Estimated by a model fitted to DFT

estimated r2SCAN+rVV10 run on film of Mo₂N(001) on CrB(010) finished: work of separation per unit area = 5.92 J m-2